Note: every value here is a machine-learned estimate of the named method's result; none was calculated or measured. Some random noise has been added.

For a system consisting of nickel monosilicide (011) coated with lead(001), with 1.50 ML of boron at the boundary (remark: this method has passed no lab check, and failed one on pairs that react), the ML-predicted r2SCAN+rVV10 work of separation is 1.0 J/m2.
The ML-predicted r2SCAN+rVV10 result for the relaxed film-substrate work of separation of the interface between beryllium(0001) and Mo-terminated molybdenum diboride (0001) containing 9.6e14 atoms/cm² of hydrogen (remark: this method has passed no lab check, and failed one on pairs that react) is about 2.69 J/m2.
For tin(100) on platinum silicide (210) with 1.2e15 atoms/cm² of nitrogen where the two meet (remark: this method has passed no lab check, and failed one on pairs that react), we find the ML-predicted r2SCAN+rVV10 relaxed separation work (lower of the values for leaving the impurity on the film or on the substrate) to be about 1.5 J/m2.
ML-predicted r2SCAN+rVV10 predicts the interfacial work of separation (both surfaces relaxed, impurity retained by the one that binds it more strongly) for an interface holding 9.0 atoms/nm² of zirconium between iridium(001) and yttrium orthovanadate (100) (remark: this method failed a lab check: a work of adhesion's change between two substrates) to be 2.2 J/m2.
Method: ML-predicted r2SCAN+rVV10; property: work of separation; structure: the ruthenium aluminide (110)/yttrium fluoride (111) junction incorporating 1.2e15 hydrogen atoms per square centimetre (remark: this method failed a lab check: a work of adhesion's change between two substrates); value: about 0.38 J/m2.
Within ML-predicted r2SCAN+rVV10, the interfacial work of separation for an overlayer of strontium(111) on ditungsten boride (101) with 4.1e14 atoms/cm² of hydrogen at the buried interface (remark: this method has passed no lab check, and failed one on pairs that react) comes to 2.54 J/m2.
ML-predicted r2SCAN+rVV10 | iridium(111)/PtCoO₂(01-12) with an amount of fluorine equivalent to 1/4 ML between film and substrate (remark: this method has passed no lab check, and failed one on pairs that react) | relaxed work of separation | 1.4 J/m2
The short answer is that the ML-predicted r2SCAN+rVV10 relaxed work of separation (cost per unit area of detaching the film, with the impurity on the more favourable face) for CuZn(110) on lanthanum oxide (0001) with 3.2e14 atoms/cm² of chromium trapped beneath the film (remark: this method failed a lab check: a work of adhesion's change between two substrates) is 1.31 J/m2.
According to ML-predicted r2SCAN+rVV10, the relaxed separation work (lower of the values for leaving the impurity on the film or on the substrate) for the titanium nitride (001)/B-terminated ditantalum boride (001) stack with 3.0e14 carbon atoms per square centimetre between the layers (remark: this method has passed no lab check, and failed one on pairs that react) equals 2.3 J/m2.
Here the separation energy per unit area (after relaxation, impurity kept on the side that minimizes the energy) for indium(101) on Al-terminated Ti₂AlN(0001) with 0.86 ML of magnesium trapped beneath the film (remark: not checked against measurements) is given by ML-predicted r²SCAN as 1.21 J/m2.
Going by ML-predicted r²SCAN, the relaxed interfacial work of separation for the indium(101)/β-gallia-structured alumina(100) interface with oxygen at a coverage of 0.43 ML (remark: not checked against measurements) should be 0.51 J/m2.
In the ML-predicted r²SCAN description of tin(100) on Hf-terminated strontium hafnate (101) with nitrogen at 3.0 atoms per nm² between them (remark: not checked against measurements), the relaxed work of separation (impurity left on the energetically preferred surface) is 0.3 J/m2.
The relaxed interfacial work of separation that ML-predicted r2SCAN+rVV10 assigns to the iridium(111)/lanthanum oxide (0001) junction incorporating an amount of sulfur equivalent to 0.78 ML (remark: this method failed a lab check: a work of adhesion's change between two substrates) is 0.47 J/m2.
The table lists the ML-predicted r2SCAN+rVV10 interfacial work of separation for the tin(100)-on-4H-structured silicon carbide (11-20) interface carrying 7.5 atoms of phosphorus per square nanometre (remark: this method failed its lab check) as about 0.90 J/m2.
ML-predicted r2SCAN+rVV10 puts the relaxed interfacial work of separation for vanadium(110) on K-terminated potassium magnesium fluoride (001) with 8.5e14 atoms/cm² of chlorine trapped beneath the film (remark: this method failed a lab check: a work of adhesion's change between two substrates) at 0.3 J/m2.
Applied to a film of copper(001) on dimolybdenum nitride (001) with fluorine at 0.62 monolayer coverage at the interface (remark: this method has passed no lab check, and failed one on pairs that react), ML-predicted r2SCAN+rVV10 gives the interfacial work of separation as 1.3 J/m2.
This section concerns tungsten(110) in contact with yttrium orthosilicate (-111) across an interface containing 1.1e15 atoms/cm² of magnesium (remark: this method failed a lab check: a work of adhesion's change between two substrates), whose separation energy per unit area (after relaxation, impurity kept on the side that minimizes the energy) in ML-predicted r2SCAN+rVV10 is 1.2 J/m2.
